Properties predicted by machine learning (not simulated directly):

When the (11-21) surface of HfV6Ge6 (P6/mmm) is calculated with an ML model of the study of adsorption in HSE06+D4 (starting from r2SCAN's structures), the adsorption energy of CO by HSE06+D4 is -2.50 eV.